These calculated values have been blurred a little, so none is exact

Formula & System & Method & Result \\
\hline
gallium mononitride & defect pair of a N monovacancy and an As-for-N substitution & approximate DFT-HSE06 & association energy for (As$_{\mathrm{N}}$–V$_{\mathrm{N}}$)$^{+}$ from As$_{\mathrm{N}}^{0}$ + V$_{\mathrm{N}}^{+}$ (> 0 is attractive) 0.16 eV \\
4H-carborundum & defect pair of a vanadium-for-Si substitution and a Mg-for-Si substitution & approximate DFT-HSE06 & association energy for (Mg$_{\mathrm{Si}}$–vanadium$_{\mathrm{Si}}$)$^{-}$ from Mg$_{\mathrm{Si}}^{-}$ + vanadium$_{\mathrm{Si}}^{0}$ (> 0 is attractive) 0.87 eV \\